Estimates for ideal, clean interfaces

- hexagonal LaGa<sub>2</sub>(0001)/hexagonal C(0001) interface: ML-estimated r2SCAN+rVV10 W<sub>sep</sub> 1.4 J/m²
- D03 Fe<sub>3</sub>Si(110)/AlB2-type YbSi<sub>2</sub>(10-11) interface: ML-estimated r2SCAN+rVV10 W<sub>sep</sub> 2.67 J/m²
- pyrochlore Bi<sub>2</sub>Ru<sub>2</sub>O<sub>7</sub>(100)/cubic Ir(100) interface: ML-estimated r2SCAN+rVV10 W<sub>sep</sub> 2.39 J/m²
- cubic La(100)/hexagonal Mg(0001) interface: ML-estimated r2SCAN+rVV10 W<sub>sep</sub> 1.44 J/m²
- hexagonal Mg(10-10)/tetragonal SnO<sub>2</sub>(110) interface: ML-estimated r2SCAN+rVV10 (remark: this method failed a lab check: work of separation) W<sub>sep</sub> 2.27 J/m²
- cubic AuZn(100)/trigonal Mg<sub>3</sub>Sb<sub>2</sub>(0001) interface: ML-estimated r2SCAN+rVV10 (remark: this method failed a lab check: work of separation) W<sub>sep</sub> 1.49 J/m²
- orthorhombic PdGe(101)/hexagonal Sr(10-10) interface: ML-estimated r2SCAN+rVV10 W<sub>sep</sub> 2.18 J/m²
- Imm2 Cu2GeTe3(101) on Pbam Y4C5(010): ML-estimated r2SCAN+rVV10 W<sub>sep</sub> 2.22 J/m²
- P63/mmc Ru2B3(10-12) on I4/mmm HfH2(112): ML-estimated r2SCAN+rVV10 W<sub>sep</sub> 3.43 J/m²
- Ir(111)/In<sub>2</sub>O<sub>3</sub>(11−20) (corundum type): ML-estimated r2SCAN+rVV10 (remark: this method failed a lab check: a work of adhesion's change between two substrates) W<sub>sep</sub> 1.69 J/m²
- Fd-3m YNi2(111) on Cmc21 Si2N2O(010): ML-estimated r2SCAN+rVV10 (remark: this method failed a lab check: work of separation) W<sub>sep</sub> 3.51 J/m²
- hexagonal ZnS(0001)A/trigonal HfS<sub>2</sub>(0001) interface: ML-estimated r2SCAN+rVV10 W<sub>sep</sub> 0.07 J/m²
- cubic TlBr(100)/scheelite ZrGeO<sub>4</sub>(001) interface: ML-estimated r2SCAN+rVV10 W<sub>sep</sub> 0.24 J/m²
- P6/mmm ZrB2(10-11) on R-3c ScBO3(10-14): ML-estimated r2SCAN+rVV10 (remark: this method failed a lab check: work of separation) W<sub>sep</sub> 1.21 J/m²
- hexagonal WC(10-10)/orthorhombic GeS(100) interface: ML-estimated r2SCAN+rVV10 (remark: this method failed a lab check: work of separation) W<sub>sep</sub> 0.82 J/m²
- cubic Mo<sub>3</sub>Si(100)/cubic RuSi(110) interface: ML-estimated r2SCAN+rVV10 (remark: this method failed a lab check: work of separation) W<sub>sep</sub> 4.54 J/m²
- tetragonal Hf<sub>2</sub>Si(001)/cubic ScN(100) interface: ML-estimated r2SCAN+rVV10 (remark: this method failed a lab check: work of separation) W<sub>sep</sub> 2.63 J/m²
- P63/mmc Co(10-11) on Pnma SrZnO2(001): ML-estimated r2SCAN+rVV10 (remark: this method failed a lab check: work of separation) W<sub>sep</sub> 1.77 J/m²
- body-centered cubic Na(110)/monoclinic MoTe<sub>2</sub>(001) interface: ML-estimated r2SCAN+rVV10 W<sub>sep</sub> 0.84 J/m²
- orthorhombic Cu<sub>2</sub>GeTe<sub>3</sub>(121)/trigonal SrSb<sub>2</sub>O<sub>6</sub>(11-20) interface: ML-estimated r2SCAN+rVV10 (remark: this method failed a lab check: work of separation) W<sub>sep</sub> 1.05 J/m²
- hexagonal WB<sub>2</sub>(10-12)/orthorhombic VB(010) interface: ML-estimated r2SCAN+rVV10 W<sub>sep</sub> 5.33 J/m²
- zinc-blende BN(110)/orthorhombic AlGaN<sub>2</sub>(100) [wurtzite (11-20)] interface: ML-estimated r2SCAN+rVV10 W<sub>sep</sub> 1.42 J/m²
- orthorhombic HfSi(001)/cubic Sr<sub>3</sub>SnO(100) interface: ML-estimated r2SCAN+rVV10 W<sub>sep</sub> 1.43 J/m²
- hexagonal MoP(0001)/tetragonal MoB(001) interface: ML-estimated r2SCAN+rVV10 W<sub>sep</sub> 5.59 J/m²
- cubic LuMg(111)/hexagonal Ru(0001) interface: ML-estimated r2SCAN+rVV10 W<sub>sep</sub> 3.69 J/m²
- P63/mmc Hf(10-11) on P6/mmm TaB2(10-11): ML-estimated r2SCAN+rVV10 W<sub>sep</sub> 4.34 J/m²
- Pm-3n V3Sb(110) on Fm-3m PbSe(110): ML-estimated r2SCAN+rVV10 (remark: this method failed a lab check: work of separation) W<sub>sep</sub> 2.72 J/m²
- P4/mmm FePt(100) on I4/mmm WSi2(001): ML-estimated r2SCAN+rVV10 W<sub>sep</sub> 4.34 J/m²
- inverse perovskite Ti<sub>3</sub>AlN(100)/cubic SrZrO<sub>3</sub>(100) interface: ML-estimated r2SCAN+rVV10 (remark: this method failed a lab check: work of separation) W<sub>sep</sub> 2.7 J/m²
- orthorhombic SrSn(010)/D8m W<sub>5</sub>Si<sub>3</sub>(110) interface: ML-estimated r2SCAN+rVV10 W<sub>sep</sub> 1.4 J/m²
- hexagonal WC(11-20)/tetragonal NbAs(001) interface: ML-estimated r2SCAN+rVV10 W<sub>sep</sub> 4.77 J/m²
- 4H-CdBr<sub>2</sub>(0001)/rhombohedral NaYS<sub>2</sub>(0001) interface: ML-estimated r2SCAN+rVV10 W<sub>sep</sub> 0.31 J/m²